Surrogate-model predictions

ML-predicted HSE06 run on 4H-SiC, gallium atom occupying a carbon lattice site neighboring a platinum atom occupying a carbon lattice site (remark: shallow levels aren't counted) finished: transition level above valence band (+2/+1) = 0.59 eV
surrogate HSE06 run on m-HfO₂, aluminum atom occupying a hafnium lattice site neighboring the copper interstitial (remark: shallow levels aren't counted) finished: transition level above valence band (+2/+1) = 0.81 eV
estimated HSE06 run on α-quartz SiO₂ (space group P3₂21), boron atom occupying a silicon lattice site neighboring a calcium atom occupying a silicon lattice site (remark: shallow levels aren't counted) finished: transition level above valence band (+2/+1) = 0.13 eV
estimated HSE06 run on c-Si, substitutional palladium impurity neighboring the potassium interstitial (remark: shallow levels aren't counted) finished: transition level above valence band (+1/0) = 0.54 eV
estimated HSE06 run on α-Al₂O₃ (space group R3̄c), scandium atom occupying an aluminum lattice site neighboring an aluminum vacancy (remark: shallow levels aren't counted) finished: transition level above valence band (+1/0) = 0.97 eV
surrogate HSE06 run on baddeleyite (ZrO₂), fluorine atom occupying an oxygen lattice site neighboring an iodine atom occupying an oxygen lattice site (remark: shallow levels aren't counted) finished: transition level above valence band (-1/-2) = 5.16 eV
surrogate HSE06 run on wurtzite AlN (space group P6₃mc), indium atom occupying an aluminum lattice site neighboring a nitrogen interstitial (remark: shallow levels aren't counted) finished: transition level above valence band (+2/+1) = 0.65 eV